Machine-learning estimates, not calculations

Q: What does surrogate r2SCAN+rVV10 give for Fd-3m Lu2Sn2O7(110) on Fd-3m Gd2Sn2O7(110)?
A: The work of separation is 2.99 J m⁻².

Task: estimate the surrogate r2SCAN+rVV10 result for FePt(100) grown on Ge(100) (remark: this method failed a lab check: work of separation).
Answer: work of separation 2.65 J m⁻²

Q: What does surrogate r2SCAN+rVV10 give for Pm-3m LaPb3(100) on Fm-3m ZrN(100)?
A: The work of separation is 1.31 J m⁻².

Task: estimate the surrogate r2SCAN+rVV10 result for BaNiF6(10-10) grown on GeS(100).
Answer: work of separation 0.45 J m⁻²

Task: estimate the surrogate r2SCAN+rVV10 result for Nb4N5(100) grown on GaS(0001) (remark: this method failed a lab check: work of separation).
Answer: work of separation 0.65 J m⁻²

Q: What does surrogate r2SCAN+rVV10 give for YZn(100) grown on Ag(100)?
A: The work of separation is 2.35 J m⁻².

Task: estimate the surrogate r2SCAN+rVV10 result for Ti6Ge5(110) grown on LaRh2(111).
Answer: work of separation 3.2 J m⁻²

Task: estimate the surrogate r2SCAN+rVV10 result for Ccce AuSn4(010) on I4/mmm TiAl3(101).
Answer: work of separation 2.11 J m⁻²

Task: estimate the surrogate r2SCAN+rVV10 result for Ce(111) on LaGaO3(010) (orthorhombic perovskite structure) (remark: this method failed a lab check: a work of adhesion's change between two substrates).
Answer: work of separation 3.87 J m⁻²

Q: What does surrogate r2SCAN+rVV10 give for Ta2Si(112) grown on NaNO3(0001) (remark: this method failed a lab check: work of separation)?
A: The work of separation is 3.37 J m⁻².

Q: What does surrogate r2SCAN+rVV10 give for Ti8C5(01-15) grown on AlInAs2(100) [zincblende (110)] (remark: this method failed a lab check: work of separation)?
A: The work of separation is 1.89 J m⁻².

Q: What does surrogate r2SCAN+rVV10 give for Mg(10-10) grown on YMg(110)?
A: The work of separation is 1.71 J m⁻².